These notes report only estimates from a machine-learned model of what the named methods would give, not calculations or measurements. Some random noise has been added.

The entry for Sb substituting for Si sitting between the IrO2 film and the Si(111) surface (remark: an idealized interface) records the ML-predicted r2SCAN interface segregation energy (referenced to the dopant inside the semiconductor, negative if the best interface site attracts it) as about -2.27 eV.
The predicted segregation energy (energy change on moving the dopant from inside the semiconductor to its most stable interface site) for the Sn_Si substitutional defect at the buried interface of RuZn3 (relaxed from COD 7007706)-covered Si(001) (remark: an idealized interface), using ML-predicted r2SCAN, is -0.12 eV.
Within ML-predicted r2SCAN+rVV10, the relaxed work of separation (impurity left on the energetically preferred surface) for a layer of TiN(001) on a substrate of NiSi2(110) (fluorite structure) with H at 1/4 monolayer coverage sandwiched between them (remark: this method has passed no lab check, and failed one on pairs that react) comes to about 0.8 J/m2.
The value we adopt for the ML-predicted r2SCAN segregation energy (dopant energy at the best interface site minus that inside the semiconductor) of the Nb3Ir/Si(111) interface with the Sc_i defect (remark: an idealized interface) is -3.02 eV.
Checked the ML-predicted r2SCAN relaxed interfacial work of separation for a film of TiAl(101) on IrO2(100) (rutile structure) with 0.40 ML of O at the interface (remark: not checked against measurements) and got 4.1 J/m2.
In the ML-predicted r2SCAN+rVV10 description of a layer of Rh(111) on a substrate of CoSi(001) (FeSi structure) with 6.3e14 atoms/cm² of S sandwiched between them (remark: this method has passed no lab check, and failed one on pairs that react), the interfacial work of separation (both surfaces relaxed, impurity retained by the one that binds it more strongly) is 1.4 J/m².
This section concerns Tl(0001) in contact with MgB2(10-11) (aluminium diboride structure) across an interface containing 0.88 ML of B (remark: not checked against measurements), whose relaxed work of separation in ML-predicted r2SCAN is about 1.0 J/m2.
In ML-predicted HSE06, the pair binding energy (neutral charge states, negative if unbound) associated with Ru on the Ga sublattice directly beside Mg substituting for Ga in zinc-blende GaAs is 0.4 eV.
With exchange and correlation described by ML-predicted r2SCAN, the bulk-to-interface segregation energy for substitutional Se on the Si site at the interface of Si(111) with an overlayer of HfGe (remark: an idealized interface) is about -2.09 eV.
Within the ML-predicted HSE06 approximation, the binding energy (separated minus paired, all defects neutral) for one Sc atom adsorbed on the sheet next to a single Mn adatom in monolayer WS2 takes the value about 3.15 eV.
The ML-predicted r2SCAN+rVV10 data give the separation energy per unit area (after relaxation, impurity kept on the side that minimizes the energy) for X2 oxyorthosilicate-type Y2SiO5(-111) covered first with 7.9 atoms/nm² of Zr and then with Ni(111) (remark: this method failed a lab check: a work of adhesion's change between two substrates) as 2.0 J/m².
With the ML-predicted r2SCAN functional, the film-substrate work of separation (including relaxation, with the impurity remaining on the surface where it is more stable) for Ag(111) on IrO2(100) (rutile structure) with N at a coverage of 1 ML trapped beneath the film (remark: not checked against measurements) works out to about 0.3 J/m2.
Next is the TeC3V complex in Ge (Fd-3m), where ML-predicted HSE06 puts the total association energy (energy released when the vacancy and all dopants come together, all species neutral) at 3.48 eV.
Using ML-predicted r2SCAN+rVV10, we find that the relaxed adhesion energy (work per area to split the interface, minimized over which surface keeps the impurity) for the In(101)/ScB2(10-11) (aluminium diboride structure) stack with Cl at an areal density of 13.1 nm^-2 between the layers (remark: this method has passed no lab check, and failed one on pairs that react) is about 1.3 J/m².
Applied to the nearest-neighbour configuration of an interstitial Na atom and one Cl atom in an interstitial position in β-Ga2O3, ML-predicted HSE06 gives the defect binding energy (pair and separate parts all uncharged, positive means bound) as 2.46 eV.
